Estimated by a model fitted to DFT

Within estimated r2SCAN+rVV10, the orthorhombic Pb<sub>3</sub>O<sub>4</sub>(100)/orthorhombic Si<sub>2</sub>N<sub>2</sub>O(110) interface is found to have a W<sub>sep</sub> of 1.65 J m⁻². Within estimated r2SCAN+rVV10, the cubic CdS(110)/tetragonal Bi<sub>2</sub>O<sub>2</sub>Te(103) interface is found to have a W<sub>sep</sub> of 0.6 J m⁻². Within estimated r2SCAN+rVV10, the hexagonal Hf<sub>5</sub>Ge<sub>3</sub>(10-10)/tetragonal Co<sub>2</sub>B(101) interface is found to have a W<sub>sep</sub> of 4.63 J m⁻². Within estimated r2SCAN+rVV10, Ce(001)/OsB<sub>2</sub>(110) (remark: this method has passed no lab check, and failed one on pairs that react) is found to have a W<sub>sep</sub> of 3.9 J m⁻². CoAl(110) on Ca-ended CaSnO3(010) (orthorhombic perovskite structure) was studied in estimated r2SCAN+rVV10 (remark: this method failed a lab check: a work of adhesion's change between two substrates), where its W<sub>sep</sub> equals 1.15 J m⁻². the orthorhombic Ta<sub>3</sub>S<sub>2</sub>(010)/fcc Cu(111) interface was studied in estimated r2SCAN+rVV10, where its W<sub>sep</sub> equals 1.04 J m⁻². Within estimated r2SCAN+rVV10, the α-W(100)/orthorhombic Cu<sub>2</sub>GeTe<sub>3</sub>(010) interface is found to have a W<sub>sep</sub> of 2.84 J m⁻². Within estimated r2SCAN+rVV10, Cmc21 ZrGeTe4(010) on P42/mnm ZnF2(100) is found to have a W<sub>sep</sub> of 0.22 J m⁻². Fm-3m NdSb(100) on F-43m SiC(110) was studied in estimated r2SCAN+rVV10 (remark: this method failed a lab check: work of separation), where its W<sub>sep</sub> equals 1.92 J m⁻². Within estimated r2SCAN+rVV10, Ibam Ti6Ge5(110) on R-3c Ni3C(01-12) is found to have a W<sub>sep</sub> of 4.27 J m⁻². Within estimated r2SCAN+rVV10, the MAX-phase V<sub>2</sub>GaC(0001)/cubic Laves phase HfMo<sub>2</sub>(110) interface is found to have a W<sub>sep</sub> of 4.78 J m⁻². Pm-3m BaMoO3(100) on F-43m ZnTe(100) was studied in estimated r2SCAN+rVV10 (remark: this method failed a lab check: work of separation), where its W<sub>sep</sub> equals 0.94 J m⁻².